# Values estimated by a neural network for possibly hypothetical materials

When TiRh4Sn5 [P212121] is calculated with ML-DFT-r2SCAN, the plasma frequency is 2.04 eV. We ran ML-DFT-r2SCAN on tetragonal Ni8 P1 [#139] and found that its plasma frequency is 4.63 eV. When hexagonal Cu2 Sn3 Zr1 [#194] is calculated with ML-DFT-r2SCAN, the plasma frequency is 3.89 eV. When Y3ZrNi12 [P4/mmm] is calculated with ML-DFT-r2SCAN, the plasma frequency is 3.03 eV. We ran ML-DFT-r2SCAN on tetragonal Hf1 Mn2 [#136] and found that its plasma frequency is 1.82 eV. We ran ML-DFT-r2SCAN on tetragonal As9 Ca1 Sn4 [#140] and found that its plasma frequency is 2.33 eV. When orthorhombic Rh2 Sc3 Y1 [#26] is calculated with ML-DFT-r2SCAN, the plasma frequency is 2.13 eV. When hexagonal Sc1 Sr1 Zn4 [#191] is calculated with ML-DFT-r2SCAN, the plasma frequency is 4.11 eV. We ran ML-DFT-r2SCAN on Mg4PdIn3 [P4/mmm] and found that its plasma frequency is 7.72 eV. We ran ML-DFT-r2SCAN on tetragonal In3 La1 Zn1 [#107] and found that its plasma frequency is 3.42 eV. When AlRu8 [I4/mmm] is calculated with ML-DFT-r2SCAN, the plasma frequency is 4.32 eV. We ran ML-DFT-r2SCAN on tetragonal Cu3 In1 Ir3 Rh1 [#123] and found that its plasma frequency is 4.86 eV. When HgPtSi [P21/c] is calculated with ML-DFT-r2SCAN, the plasma frequency is 4.04 eV. When cubic Li1 Pd2 Te1 [#225] is calculated with ML-DFT-r2SCAN, the plasma frequency is 5.18 eV. We ran ML-DFT-r2SCAN on monoclinic Al3 Co6 Cu1 Mo2 [#10] and found that its plasma frequency is 2.58 eV. When orthorhombic B1 Rh4 Sr1 [#22] is calculated with ML-r2SCAN, from the Fermi surface, the mean plasma frequency is 3.41 eV. We ran ML-DFT-r2SCAN on triclinic In3 Mg4 Ru2 [#1] and found that its plasma frequency is 2.98 eV. We ran ML-DFT-r2SCAN on monoclinic K2 N8 Ta5 [#10] and found that its plasma frequency is 2.91 eV. We ran ML-DFT-r2SCAN on hexagonal Pt2 Rh4 Se9 Y1 [#187] and found that its plasma frequency is 2.31 eV. When tetragonal Bi1 Hf3 P4 [#129] is calculated with ML-r2SCAN+rVV10, the plasma frequency is 4.68 eV. We ran ML-DFT-r2SCAN on orthorhombic Ag2 Pd1 Zn3 [#65] and found that its plasma frequency is 8.08 eV. We ran ML-DFT-r2SCAN on trigonal Au2 N1 Sc1 Ti4 [#164] and found that its plasma frequency is 2.43 eV. When La4HfAs5 [I4] is calculated with ML-r2SCAN+rVV10, the plasma frequency is 2.81 eV. We ran ML-DFT-r2SCAN on ScHfZnGa [P4mm] and found that its plasma frequency is 2.84 eV. When tetragonal Pd1 Pt1 Sr1 [#131] is calculated with ML-DFT-r2SCAN, the plasma frequency is 2.79 eV. We ran ML-DFT-r2SCAN on cubic P1 S8 V4 [#216] and found that its plasma frequency is 1.32 eV. When NbV2O6 [P42/mnm] is calculated with ML-DFT-r2SCAN, the plasma frequency is 0.81 eV. We ran ML-DFT-r2SCAN on cubic Bi4 O1 [#221] and found that its plasma frequency is 5.97 eV. We ran ML-DFT-r2SCAN on cubic Mg1 Os1 W1 Zn1 [#216] and found that its plasma frequency is 2.38 eV. We ran ML-DFT-r2SCAN on tetragonal B8 Co8 Sc1 Th1 [#139] and found that its plasma frequency is 2.44 eV. When cubic Cr2 In1 S4 [#227] is calculated with ML-DFT-r2SCAN, the plasma frequency is 2.34 eV. When hexagonal Ca1 Co1 Mg1 [#189] is calculated with ML-DFT-r2SCAN, the plasma frequency is 2.47 eV.